Estimates for ideal, clean interfaces

[ML-r²SCAN+rVV10] Pm-3m AuZn(110) on P6/mmm YCu5(11-21): work per unit area to separate the interface into two free surfaces = 2.88 J m⁻²
[ML-r²SCAN+rVV10] WTe2(001) [Pmn2_1] on YSi2(10-11) [P6/mmm]: work per unit area to separate the interface into two free surfaces = 0.44 J m⁻²
[ML-r²SCAN+rVV10] Fddd TiSi2(001) on Fm-3m TaN(100): work per unit area to separate the interface into two free surfaces = 2.66 J m⁻²
[ML-r²SCAN+rVV10] Ta3S2(010) [Aem2] on Hf5Ge3(10-10) [P6_3/mcm]: work per unit area to separate the interface into two free surfaces = 2.1 J m⁻²
[ML-r²SCAN+rVV10] ScTe(10-11) [P6_3/mmc] on Pd(111) [Fm-3m]: work per unit area to separate the interface into two free surfaces = 3.68 J m⁻²
[ML-r²SCAN+rVV10] Nb2AlC(0001) [P6_3/mmc] on RbTmS2(0001) [R-3m] (remark: this method failed a lab check: work of separation): work per unit area to separate the interface into two free surfaces = 0.45 J m⁻²
[ML-r²SCAN+rVV10] I4/mmm In(110) on P63/mmc NbSe2(0001): work per unit area to separate the interface into two free surfaces = 0.81 J m⁻²
[ML-r²SCAN+rVV10] As2Te3(201) [C2/m] on CuGaTe2(110) [I-42d]: work per unit area to separate the interface into two free surfaces = 0.26 J m⁻²
[ML-r²SCAN+rVV10] Fm-3m Al(111) on Fm-3m Ir(100): work per unit area to separate the interface into two free surfaces = 5.76 J m⁻²
[ML-r²SCAN+rVV10] R-3m MoB2(10-14) on P6/mmm NdGa2(10-11): work per unit area to separate the interface into two free surfaces = 2.76 J m⁻²
[ML-r²SCAN+rVV10] Pb(111) on In2O3(11−20) (corundum structure) (remark: this method failed a lab check: a work of adhesion's change between two substrates): reversible work per unit area to separate the interface into two free surfaces = 0.78 J m⁻²
[ML-r²SCAN+rVV10] ScPt3(110) [Pm-3m] on GeO2(101) [P4_2/mnm] (remark: this method failed a lab check: work of separation): work per unit area to separate the interface into two free surfaces = 2.35 J m⁻²
[ML-r²SCAN+rVV10] CaTiO3(010) [Pnma] on BiOF(001) [P4/nmm]: work per unit area to separate the interface into two free surfaces = 1.47 J m⁻²
[ML-r²SCAN+rVV10] Hf(0001) coating on Si3N4(10−10) (α-silicon nitride structure) (remark: this method failed its lab check): reversible work per unit area to separate the interface into two free surfaces = 3.46 J m⁻²
[ML-r²SCAN+rVV10] TiGe2(010) [Fddd] on AlSb(111)B [F-43m] (remark: this method failed a lab check: work of separation): work per unit area to separate the interface into two free surfaces = 1.31 J m⁻²
[ML-r²SCAN+rVV10] I4/mmm Y2BiO2(101) on P41212 TeO2(100) (remark: this method failed a lab check: work of separation): work per unit area to separate the interface into two free surfaces = 1.4 J m⁻²
[ML-r²SCAN+rVV10] MgF2(100) [P4_2/mnm] on CsF(100) [Fm-3m]: work per unit area to separate the interface into two free surfaces = 0.27 J m⁻²
[ML-r²SCAN+rVV10] Im-3m Nb(100) on P-3m1 BaMg2Sb2(10-11) (remark: this method failed a lab check: work of separation): work per unit area to separate the interface into two free surfaces = 1.51 J m⁻²
[ML-r²SCAN+rVV10] La3TaO7(001) [Cmcm] on Si3Ge(112) [P-4m2] [diamond structure (110)]: work per unit area to separate the interface into two free surfaces = 1.83 J m⁻²
[ML-r²SCAN+rVV10] Pm-3m Sr3SnO(110) on Fm-3m ZrB12(100): work per unit area to separate the interface into two free surfaces = 1.53 J m⁻²
[ML-r²SCAN+rVV10] Pa(101) [I4/mmm] on HfO2(10-1) [P2_1/c] (remark: this method failed a lab check: work of separation): work per unit area to separate the interface into two free surfaces = 2.45 J m⁻²
[ML-r²SCAN+rVV10] HfO2(110) [Pca2_1] on KAlF4(001) [P4/mbm]: work per unit area to separate the interface into two free surfaces = 0.63 J m⁻²
[ML-r²SCAN+rVV10] TbAs(100) [Fm-3m] on ZrSi2(001) [Cmcm]: work per unit area to separate the interface into two free surfaces = 1.38 J m⁻²
[ML-r²SCAN+rVV10] HfW2(111) [Fd-3m] on HfIr3(111) [Pm-3m]: work per unit area to separate the interface into two free surfaces = 6.07 J m⁻²